Estimates for ideal, clean interfaces

ML-r2SCAN+rVV10 run on Ac (111) (Fm3̄m)/CdS (110) (F4̄3m) interface (remark: this method failed a lab check: work of separation) finished: ideal work of separation = 1.8 J/m²
ML-r2SCAN+rVV10 run on Im-3m Nb(110) on I41/amd LuPO4(110) (remark: this method failed a lab check: work of separation) finished: ideal work of separation = 1.3 J/m²
ML-r2SCAN+rVV10 run on ZrH₂ (101) (I4/mmm)/WSi₂ (101) (I4/mmm) interface finished: ideal work of separation = 2.6 J/m²
ML-r2SCAN+rVV10 run on ZrIr₃ (111) (Pm3̄m)/SrPd₅ (0001) (P6/mmm) interface finished: ideal work of separation = 4.3 J/m²
ML-r2SCAN+rVV10 run on YSi₂ (101̄0) (P6/mmm)/Hf₃AlN (021) (Cmcm) interface finished: ideal work of separation = 3.3 J/m²
ML-r2SCAN+rVV10 run on Im-3m Fe(110) on Cmce CoGe2(110) finished: ideal work of separation = 3.7 J/m²
ML-r2SCAN+rVV10 run on Ti₂AlC (0001) (P6₃/mmc)/PrScO₃ (100) (Pnma) interface (remark: this method failed a lab check: work of separation) finished: ideal work of separation = 2.4 J/m²
ML-r2SCAN+rVV10 run on Fm-3m YH2(110) on R-3c LaCuO3(01-12) finished: ideal work of separation = 5 J/m²